formula	symmetry	functional	remark	predicted band gap [eV]
cubic Zr₃Al₂O (zirconium aluminum oxide)	P4₁32	ML-HSE	-	0.00
Rb5Li2Ag5Cl15	P4/nmm	ML-HSE	-	0.00
orthorhombic ZnBeHfGeP₄	Imm2	ML-HSEsol	-	0.21
triclinic C₂₃H₄₀N₂O₅	P1	ML-HSE	-	5.46
LaTiF7	P21	ML-HSE	-	6.66
orthorhombic Sm₄La₂O₆Te₃	Fmmm	ML-DD-r²SCANH with spin-orbit coupling	4f levels left out	2.46
K3Ba6Ra2Np4InO20	P-1	ML-HSE	-	2.64
rhombohedral Pb₂Sb₂Te₃	R3̄m	ML-HSE06 with spin-orbit coupling	-	0.00